Estimates from a network trained on simulations for known or invented materials (not first-principles results).

Y2C(10-14) (R-3m)/Ca2ZnN2(001) (I4/mmm) interface | ML-r2SCAN+rVV10 with HSE06 band edges (remark: this method failed a lab check) | hole barrier height 1.23 eV
PdTe2(0001) (P-3m1)/ScPO4(110) (I41/amd) interface | ML-r2SCAN+rVV10 with HSE06 band edges (remark: this method failed a lab check) | hole barrier height 4.42 eV
Yb(111) (Fm-3m)/WSe2(0001) (P63/mmc) interface | ML-r2SCAN+rVV10 with HSE06 band edges (remark: this method failed a lab check) | hole barrier height 0.92 eV
CrO2(110) (P42/mnm)/BiTaO4(100) (Pnna) interface, fit 2 | ML-r2SCAN+rVV10 with HSE06 band edges (remark: this method failed a lab check) | hole barrier height 1.53 eV
Ta3S2(010) (Aem2)/AgYTe2(101) (P-421m) interface | ML-r2SCAN+rVV10 with HSE06 band edges (remark: this method failed a lab check) | hole barrier height 0.44 eV
W(110) (Im-3m)/SnSe(100) (Pnma) interface | ML-r2SCAN+rVV10 with HSE06 band edges (remark: this method failed a lab check) | hole barrier height 0.79 eV
Ti2GaC(0001) (P63/mmc)/Al2O3(0001) (R-3c) interface | ML-r2SCAN+rVV10 with HSE06 band edges (remark: this method failed a lab check) | hole barrier height 4.96 eV
Nb3Sn(110) (Pm-3n)/MnAs2(010) (Pnnm) interface | ML-r2SCAN+rVV10 with HSE06 band edges (remark: this method failed a lab check) | hole barrier height 0.58 eV
ScGe(001) (Cmcm)/InGaSb2(100) (P-4m2) [zincblende (110)] interface | ML-r2SCAN+rVV10 with HSE06 band edges (remark: this method failed a lab check) | hole barrier height 0.14 eV
Au(100) (Fm-3m)/BaO2(001) (I4/mmm) interface | ML-r2SCAN+rVV10 with HSE06 band edges (remark: this method failed a lab check) | hole barrier height 1.39 eV
TiAl3(101) (I4/mmm)/Sc2S3(001) (Fddd) interface | ML-r2SCAN+rVV10 with HSE06 band edges (remark: this method failed a lab check) | hole barrier height 1.74 eV
FeNi3(111) (Pm-3m)/NbBO4(110) (I41/amd) interface | ML-r2SCAN+rVV10 with HSE06 band edges (remark: this method failed a lab check) | hole barrier height 3.69 eV
Ti2GaC(0001) (P63/mmc)/Pd3P2S8(0001) (P-3m1) interface | ML-r2SCAN+rVV10 with HSE06 band edges (remark: this method failed a lab check) | hole barrier height 1.49 eV
Im-3m Fe(100) on F-43m GaSb(110) | ML-r2SCAN+rVV10 with HSE06 band edges (remark: this method failed a lab check) | hole barrier height 0.09 eV
CuAu3(111) (Pm-3m)/Ag2SrSiS4(100) (I-42m) interface | ML-r2SCAN+rVV10 with HSE06 band edges (remark: this method failed a lab check) | hole barrier height 0.53 eV
Ccce AuSn4(110) on P63/mmc K3Sb(0001) | ML-r2SCAN+rVV10 with HSE06 band edges (remark: this method failed a lab check) | hole barrier height 0.70 eV
TiSi(110) (Pnma)/SnO(001) (P4/nmm) interface | ML-r2SCAN+rVV10 with HSE06 band edges (remark: this method failed a lab check) | hole barrier height 0.40 eV
TiSi2(010) (Cmcm)/YScO3(001) (Pnma) interface | ML-r2SCAN+rVV10 with HSE06 band edges (remark: this method failed a lab check) | hole barrier height 4.03 eV
FeNi(101) (P4/mmm)/Na2Se(110) (Fm-3m) interface, fit 2 | ML-r2SCAN+rVV10 with HSE06 band edges (remark: this method failed a lab check) | hole barrier height 2.70 eV
TaN(100) (Fm-3m)/La2O3(110) (Ia-3) interface | ML-r2SCAN+rVV10 with HSE06 band edges (remark: this method failed a lab check) | hole barrier height 4.04 eV
CoB(210) (Pnma)/BaS(100) (Fm-3m) interface | ML-r2SCAN+rVV10 with HSE06 band edges (remark: this method failed a lab check) | hole barrier height 2.11 eV
NbN(10-10) (P-6m2)/Cu3TaS4(110) (P-43m) interface | ML-r2SCAN+rVV10 with HSE06 band edges (remark: this method failed a lab check) | hole barrier height 0.80 eV
WC(10-10) (P-6m2)/Zn3P2(001) (P42/nmc) interface | ML-r2SCAN+rVV10 with HSE06 band edges (remark: this method failed a lab check) | hole barrier height 0.27 eV
CoSi2(110) (Fm-3m)/BAs(110) (F-43m) interface | ML-r2SCAN+rVV10 with HSE06 band edges (remark: this method failed a lab check) | hole barrier height 0.43 eV
Ir(111) (Fm-3m)/Bi2Te3(0001) (R-3m) interface | ML-r2SCAN+rVV10 with HSE06 band edges (remark: this method failed a lab check) | hole barrier height 0.85 eV
I4/mmm WSi2(001) on Fm-3m PoO2(110) | ML-r2SCAN+rVV10 with HSE06 band edges (remark: this method failed a lab check) | hole barrier height 2.35 eV
NbN(10-10) (P-6m2)/AgInTe2(001) (I-42d) interface | ML-r2SCAN+rVV10 with HSE06 band edges (remark: this method failed a lab check) | hole barrier height 0.17 eV
Hf2S(0001) (P63/mmc)/AlSb(11-20) (P63mc) interface, fit 2 | ML-r2SCAN+rVV10 with HSE06 band edges (remark: this method failed a lab check) | hole barrier height 0.67 eV
TmIn3(110) (Pm-3m)/La2SiO5(010) (P21/c) interface | ML-r2SCAN+rVV10 with HSE06 band edges (remark: this method failed a lab check; 4f levels left out) | hole barrier height 4.67 eV
NbAs2(20-1) (C2/m)/RbHgF3(110) (Pm-3m) interface | ML-r2SCAN+rVV10 with HSE06 band edges (remark: this method failed a lab check) | hole barrier height 2.10 eV
Pm-3m ScPd3(110) on Fm-3m SrO(100) | ML-r2SCAN+rVV10 with HSE06 band edges (remark: this method failed a lab check) | hole barrier height 3.50 eV
Pt3Te4(0001) (R-3m)/Ca2Ta2O7(110) (Fd-3m) interface | ML-r2SCAN+rVV10 with HSE06 band edges (remark: this method failed a lab check) | hole barrier height 1.28 eV